Approximate values from a learned model (not first-principles results):

Task: estimate the ML-r2SCAN+rVV10 result for In<sub>2</sub>O<sub>3</sub>-GeO<sub>2</sub>-BaO-SiO<sub>2</sub> glass (molar ratio 24.2:33.5:29.8:12.4) (remark: a learned potential made the glass).
Answer: energy of formation -2.2 eV per atom

Q: What does ML-r2SCAN+rVV10 give for amorphous Si52Fe35Y13 oxynitride with 24% N (remark: a learned potential made the glass)?
A: The energy of formation is -2.4 eV per atom.

Q: What does ML-r2SCAN give for amorphous B30Zr28Ni42 (remark: a learned potential made the glass)?
A: The energy of formation is -0.4 eV per atom.

Q: What does ML-r2SCAN+rVV10 give for Te<sub>38</sub>Sb<sub>23</sub>Si<sub>20</sub>Ge<sub>19</sub> glass (remark: a learned potential made the glass)?
A: The energy of formation is 0.1 eV per atom.

Q: What does ML-r2SCAN+rVV10 give for ZnO-In<sub>2</sub>O<sub>3</sub>-SiO<sub>2</sub>-Ga<sub>2</sub>O<sub>3</sub> glass (molar ratio 56.8:22.6:14.2:6.5) (remark: a learned potential made the glass)?
A: The energy of formation is -1.9 eV per atom.

Task: estimate the ML-r2SCAN+rVV10 result for HfO<sub>2</sub>-Nb<sub>2</sub>O<sub>5</sub>-Al<sub>2</sub>O<sub>3</sub> glass (molar ratio 71.8:25:3.2) (remark: a learned potential made the glass).
Answer: energy of formation -3.3 eV per atom

Task: estimate the ML-r2SCAN result for B<sub>49</sub>Zr<sub>24</sub>Cu<sub>21</sub>Mo<sub>6</sub> glass (remark: a learned potential made the glass).
Answer: energy of formation -0.3 eV per atom

Q: What does ML-r2SCAN+rVV10 give for amorphous Si69Fe31 oxynitride with 10% N (remark: a learned potential made the glass)?
A: The energy of formation is -2.5 eV per atom.